Machine-learning estimates, not calculations

formula & space group & case & functional & result \\
\hline
rhombohedral LaAlO3 & R-3c & Ge on Al's site next to interstitial Li & ML-estimated HSE06 hybrid DFT & binding energy E$_{b}$ (isolated defects minus complex) for ($\mathrm{Ge_{Al}}$–$\mathrm{Li_{i}}$)$^{+2}$ formed from $\mathrm{Ge_{Al}}^{+1}$ + $\mathrm{Li_{i}}^{+1}$ -0.08 eV \\
baddeleyite-type hafnia & - & $\mathrm{W_{Hf}}$-$\mathrm{Li_{i}}$ complex & estimated HSE06 hybrid DFT & binding energy E$_{b}$ (isolated defects minus complex) for ($\mathrm{W_{Hf}}$–$\mathrm{Li_{i}}$)$^{-3}$ formed from $\mathrm{W_{Hf}}^{-3}$ + $\mathrm{Li_{i}}^{0}$ 1.21 eV \\
c-silicon & - & $\mathrm{N_{Si}}$-$\mathrm{Ni_{Si}}$ complex & surrogate HSE06 hybrid DFT & binding energy E$_{b}$ (isolated defects minus complex) for neutral pair from neutral constituents 1.52 eV \\
alpha-Al2O3 & R-3c & Se on O's site next to Si on O's site & ML-predicted HSE06 hybrid DFT & binding energy E$_{b}$ (isolated defects minus complex) for ($\mathrm{Se_{O}}$–$\mathrm{Si_{O}}$)$^{-1}$ formed from $\mathrm{Se_{O}}^{0}$ + $\mathrm{Si_{O}}^{-1}$ 0.78 eV \\
2H-molybdenum disulphide & P6$_{3}$/mmc, #194 & $\mathrm{Se_{S}}$-$\mathrm{Sr_{Mo}}$ complex & ML-estimated HSE06 hybrid DFT & binding energy E$_{b}$ (isolated defects minus complex) for Fermi level at the conduction band minimum -0.08 eV \\
tetragonal STO & - & $\mathrm{Mn_{Ti}}$-$\mathrm{Zn_{Ti}}$ complex & surrogate HSE06 hybrid DFT & binding energy E$_{b}$ (isolated defects minus complex) for ($\mathrm{Mn_{Ti}}$–$\mathrm{Zn_{Ti}}$)$^{+2}$ formed from $\mathrm{Mn_{Ti}}^{+2}$ + $\mathrm{Zn_{Ti}}^{0}$ 0.25 eV \\
InGaZnO$_{4}$ (IGZO) & P2/m, #10 & W at the In position paired with a vanadium interstitial, ordered alloy phase & ML-estimated HSE06 hybrid DFT & binding energy E$_{b}$ (isolated defects minus complex) for neutral pair from neutral constituents 0.9 eV \\
ceria (CeO2) & Fm-3m & Si on O's site next to interstitial H & estimated HSE06 hybrid DFT & binding energy E$_{b}$ (isolated defects minus complex) for ($\mathrm{Si_{O}}$–$\mathrm{H_{i}}$)$^{-1}$ formed from $\mathrm{Si_{O}}^{-2}$ + $\mathrm{H_{i}}^{+1}$ 1.09 eV \\
4H-SiC & P63mc & P on Si's site next to interstitial Cu & estimated HSE06 hybrid DFT & binding energy E$_{b}$ (isolated defects minus complex) for neutral pair from neutral constituents 1.35 eV \\
zinc-blende Si$_{0.5}$Ge$_{0.5}$ & - & $\mathrm{Sn_{Ge}}$-$\mathrm{O_{i}}$ complex, ordered alloy phase & ML-predicted HSE06 hybrid DFT & binding energy E$_{b}$ (isolated defects minus complex) for neutral pair from neutral constituents 0.02 eV \\
alpha-quartz silicon dioxide & - & $\mathrm{Sr_{Si}}$-$\mathrm{Zr_{Si}}$ complex & ML-predicted HSE06 hybrid DFT & binding energy E$_{b}$ (isolated defects minus complex) for ($\mathrm{Sr_{Si}}$–$\mathrm{Zr_{Si}}$)$^{+2}$ formed from $\mathrm{Sr_{Si}}^{+2}$ + $\mathrm{Zr_{Si}}^{0}$ 0.71 eV \\
beta-gallium(III) oxide & C2/m, #12 & $\mathrm{v_{Ga}}$-$\mathrm{v_{Ga}}$ complex & surrogate HSE06 hybrid DFT & binding energy E$_{b}$ (isolated defects minus complex) for Fermi level at the conduction band minimum -1.83 eV \\
HfSiO$_{4}$ (hafnium orthosilicate) & I4$_{1}$/amd, #141 & $\mathrm{Sc_{Si}}$-$\mathrm{Si_{Hf}}$ complex & surrogate HSE06 hybrid DFT & binding energy E$_{b}$ (isolated defects minus complex) for ($\mathrm{Sc_{Si}}$–$\mathrm{Si_{Hf}}$)$^{+2}$ formed from $\mathrm{Sc_{Si}}^{0}$ + $\mathrm{Si_{Hf}}^{+2}$ 1.38 eV \\
hexagonal germania & - & $\mathrm{Si_{O}}$-$\mathrm{Ti_{Ge}}$ complex & surrogate HSE06 hybrid DFT & binding energy E$_{b}$ (isolated defects minus complex) for neutral pair from neutral constituents 0.1 eV \\
cubic boron arsenide & - & $\mathrm{Ni_{i}}$-$\mathrm{Ni_{i}}$ complex & surrogate HSE06 hybrid DFT & binding energy E$_{b}$ (isolated defects minus complex) for neutral pair from neutral constituents 0.15 eV \\
bixbyite In2O3 & Ia-3 & Li on In's site next to interstitial Cl & ML-estimated HSE06 hybrid DFT & binding energy E$_{b}$ (isolated defects minus complex) for ($\mathrm{Li_{In}}$–$\mathrm{Cl_{i}}$)$^{-1}$ formed from $\mathrm{Li_{In}}^{-2}$ + $\mathrm{Cl_{i}}^{+1}$ 1.72 eV \\
cubic gallium(III) arsenide & - & $\mathrm{Te_{As}}$-$\mathrm{O_{i}}$ complex & estimated HSE06 hybrid DFT & binding energy E$_{b}$ (isolated defects minus complex) for neutral pair from neutral constituents 0.05 eV \\
Si$_{2}$N$_{2}$O (disilicon dinitride oxide) & Cmc2$_{1}$, #36 & $\mathrm{S_{N}}$-$\mathrm{H_{i}}$ complex & ML-HSE06 hybrid DFT & binding energy E$_{b}$ (isolated defects minus complex) for neutral pair from neutral constituents 3.85 eV \\
periclase (magnesia) & - & $\mathrm{C_{Mg}}$-$\mathrm{Na_{Mg}}$ complex & estimated HSE06 hybrid DFT & binding energy E$_{b}$ (isolated defects minus complex) for ($\mathrm{C_{Mg}}$–$\mathrm{Na_{Mg}}$)$^{-3}$ formed from $\mathrm{C_{Mg}}^{-2}$ + $\mathrm{Na_{Mg}}^{-1}$ -0.39 eV \\
hexagonal lanthana & - & $\mathrm{Si_{O}}$-$\mathrm{Ni_{i}}$ complex & ML-predicted HSE06 hybrid DFT & binding energy E$_{b}$ (isolated defects minus complex) for ($\mathrm{Si_{O}}$–$\mathrm{Ni_{i}}$)$^{+2}$ formed from $\mathrm{Si_{O}}^{+2}$ + $\mathrm{Ni_{i}}^{0}$ 1.18 eV \\
2H-tungsten disulphide & P6$_{3}$/mmc, #194 & $\mathrm{Cd_{W}}$-$\mathrm{O_{S}}$ complex & ML-estimated HSE06 hybrid DFT & binding energy E$_{b}$ (isolated defects minus complex) for neutral pair from neutral constituents 0.6 eV \\
w-aluminum nitride & - & $\mathrm{Li_{Al}}$-$\mathrm{O_{i}}$ complex & estimated HSE06 hybrid DFT & binding energy E$_{b}$ (isolated defects minus complex) for ($\mathrm{Li_{Al}}$–$\mathrm{O_{i}}$)$^{-4}$ formed from $\mathrm{Li_{Al}}^{-2}$ + $\mathrm{O_{i}}^{-2}$ -1.38 eV \\
HfZrO4 & Pc & Cd on Hf's site next to Sb on Zr's site, an ordered alloy & surrogate HSE06 hybrid DFT & binding energy E$_{b}$ (isolated defects minus complex) for ($\mathrm{Cd_{Hf}}$–$\mathrm{Sb_{Zr}}$)$^{-4}$ formed from $\mathrm{Cd_{Hf}}^{-2}$ + $\mathrm{Sb_{Zr}}^{-2}$ -0.25 eV \\
zinc-blende AlAs & F-43m & Sr on Al's site next to interstitial Na & ML-estimated HSE06 hybrid DFT & binding energy E$_{b}$ (isolated defects minus complex) for neutral pair from neutral constituents 2.24 eV \\
α-gallium(III) nitride & - & $\mathrm{Li_{i}}$-$\mathrm{O_{i}}$ complex & estimated HSE06 hybrid DFT & binding energy E$_{b}$ (isolated defects minus complex) for ($\mathrm{Li_{i}}$–$\mathrm{O_{i}}$)$^{+1}$ formed from $\mathrm{Li_{i}}^{+1}$ + $\mathrm{O_{i}}^{0}$ 0.55 eV \\
zircon (ZrSiO$_{4}$) & - & $\mathrm{Fe_{Zr}}$-$\mathrm{Na_{Zr}}$ complex & ML-predicted HSE06 hybrid DFT & binding energy E$_{b}$ (isolated defects minus complex) for neutral pair from neutral constituents 0.78 eV \\
monoclinic zirconium dioxide & P2$_{1}$/c, #14 & $\mathrm{Lu_{Zr}}$-$\mathrm{Li_{i}}$ complex & surrogate HSE06 hybrid DFT & binding energy E$_{b}$ (isolated defects minus complex) for neutral pair from neutral constituents 4.86 eV \\
sphalerite zinc(II) selenide & - & $\mathrm{Nb_{Zn}}$-$\mathrm{v_{Zn}}$ complex & ML-HSE06 hybrid DFT & binding energy E$_{b}$ (isolated defects minus complex) for Fermi level in the middle of the gap 0.88 eV \\
cuprite copper(I) oxide & - & $\mathrm{Sn_{Cu}}$-$\mathrm{F_{i}}$ complex & ML-estimated HSE06 hybrid DFT & binding energy E$_{b}$ (isolated defects minus complex) for ($\mathrm{Sn_{Cu}}$–$\mathrm{F_{i}}$)$^{0}$ formed from $\mathrm{Sn_{Cu}}^{+1}$ + $\mathrm{F_{i}}^{-1}$ 0.93 eV \\
zinc-blende gallium antimonide & - & $\mathrm{Be_{Ga}}$-$\mathrm{Sc_{Ga}}$ complex & ML-predicted HSE06 hybrid DFT & binding energy E$_{b}$ (isolated defects minus complex) for ($\mathrm{Be_{Ga}}$–$\mathrm{Sc_{Ga}}$)$^{-1}$ formed from $\mathrm{Be_{Ga}}^{-1}$ + $\mathrm{Sc_{Ga}}^{0}$ 0.04 eV \\
α-stannous oxide & P4/nmm, #129 & $\mathrm{Ga_{Sn}}$-$\mathrm{Mo_{Sn}}$ complex & estimated HSE06 hybrid DFT & binding energy E$_{b}$ (isolated defects minus complex) for neutral pair from neutral constituents 0.6 eV \\
rutile SnO2 & P42/mnm & Mg on Sn's site next to Zn on Sn's site & ML-predicted HSE06 hybrid DFT & binding energy E$_{b}$ (isolated defects minus complex) for ($\mathrm{Mg_{Sn}}$–$\mathrm{Zn_{Sn}}$)$^{0}$ formed from $\mathrm{Mg_{Sn}}^{0}$ + $\mathrm{Zn_{Sn}}^{0}$ 1.54 eV \\